Machine-learning estimates, not calculations

ML-r2SCAN+rVV10 predicts that P63/mmc Mg(10-10) on Pnma NiSi(001) has a work of separation per unit area of 2.3 J/m2. ML-r2SCAN+rVV10 predicts that P213 CoSi(100) on Fd-3m LaPt2(100) has a work of separation per unit area of 2.81 J/m2.